Output of a DFT surrogate for known or invented materials:

Within ML-r²SCAN, amorphous Nb0.64Ti0.36O2.32 (remark: a learned potential made the glass) is found to have a static k value of 26.9.